Machine-learning estimates, not calculations

Compound  Functional  Remark  Work of separation [J/m²]
tetragonal Nb$_{4}$N$_{5}$(100) grown on tetragonal Hf$_{2}$Si(001)  estimated r²SCAN+rVV10  -  4.08
Fdd2 PdF4(010) on P4/nmm CaHCl(001)  estimated r²SCAN+rVV10  -  0.91
L21 Co$_{2}$MnSn(110) grown on orthorhombic CrB(111)  estimated r²SCAN+rVV10  -  4.13
fcc Cu(110) grown on rhombohedral RbYS$_{2}$(0001)  estimated r²SCAN+rVV10  this method failed a lab check: work of separation  0.32
WC-type MoP(10$\bar{1}$0) grown on tetragonal Ti$_{4}$O$_{5}$(001)  estimated r²SCAN+rVV10  -  2.5
tetragonal Ta2Ni(211) on top of rhombohedral RbLaS2(10-14)  estimated r²SCAN+rVV10  this method failed a lab check: work of separation  1.58
tetragonal Y$_{2}$BiO$_{2}$(103) grown on orthorhombic BaTiO$_{3}$(010)  estimated r²SCAN+rVV10  this method failed a lab check: work of separation  1.36
face-centered cubic Ag(100) grown on B2 YAg(100)  estimated r²SCAN+rVV10  -  2.39
hexagonal Zr(10$\bar{1}$0) grown on monoclinic Nb$_{2}$Se(001)  estimated r²SCAN+rVV10  -  2.41
hexagonal AlB$_{2}$(10$\bar{1}$2) grown on tetragonal Sr$_{2}$ZnN$_{2}$(001)  estimated r²SCAN+rVV10  this method failed a lab check: work of separation  1.55
Ru(0001) on Al-ended Ti2AlN(0001) (211 MAX structure)  estimated r²SCAN+rVV10  this method has passed no lab check, and failed one on pairs that react  4.41
cubic NbN(100) grown on tetragonal FeNi(001)  estimated r²SCAN+rVV10  -  2.93
P21212 Pd7Se4(010) on P63/mcm Ti5Si3(10-10)  estimated r²SCAN+rVV10  -  4.16
orthorhombic TiGe$_{2}$(111) grown on α-Al(111)  estimated r²SCAN+rVV10  -  1.62
α-W(100) grown on hexagonal Sm(0001)  estimated r²SCAN+rVV10  -  3.82
α-Al(100) grown on cubic LaMg(111)  estimated r²SCAN+rVV10  -  2.01
tetragonal Nb$_{3}$B$_{2}$(110) grown on bcc Nb(110)  estimated r²SCAN+rVV10  -  5.44
I4/mmm TiAl3(112) on P6/mmm ScB2(0001)  estimated r²SCAN+rVV10  -  4.76
Pm-3m MgAu(111) on Pnma TiB(101)  estimated r²SCAN+rVV10  -  3.23
cubic TaN(100) grown on hexagonal K$_{3}$Sb(10$\bar{1}$1)  estimated r²SCAN+rVV10  this method failed a lab check: work of separation  0.57
Fm-3m Ir(110) on Pnma Cr3C(011)  estimated r²SCAN+rVV10  -  6.11
cubic ScB$_{12}$(110) grown on hexagonal Cd(10$\bar{1}$1)  estimated r²SCAN+rVV10  -  2.05
Rh(111) on a MoSi$_{2}$(101) substrate  estimated r²SCAN+rVV10  this method has passed no lab check, and failed one on pairs that react  4.68
hexagonal Pd$_{2}$Ge(11$\bar{2}$1) grown on tetragonal Y$_{2}$BiO$_{2}$(101)  estimated r²SCAN+rVV10  -  1.4
rhombohedral LiPb(11$\bar{2}$0) grown on hexagonal Cr$_{2}$AlC(0001)  estimated r²SCAN+rVV10  -  2.6
hexagonal Sr(0001) grown on hexagonal Ru(0001)  estimated r²SCAN+rVV10  -  2.52
Y(0001) on a C54-type TiSi$_{2}$(111) substrate  estimated r²SCAN+rVV10  this method has passed no lab check, and failed one on pairs that react  2.94
Fm-3m LaSb(100) on P42/mnm ZnF2(100)  estimated r²SCAN+rVV10  this method failed a lab check: work of separation  1.16
tetragonal AgLaOS(001) grown on orthorhombic LaAsTe(001)  estimated r²SCAN+rVV10  -  1.6
tetragonal Hf$_{3}$Si$_{2}$(100) grown on monoclinic ScTaO$_{4}$(010)  estimated r²SCAN+rVV10  this method failed a lab check: work of separation  1.98
L10 MnPt(110) grown on hexagonal Co(10$\bar{1}$0)  estimated r²SCAN+rVV10  -  3.98
tetragonal CoSn$_{2}$(101) grown on CsCl-type NdCd(100)  estimated r²SCAN+rVV10  -  2.48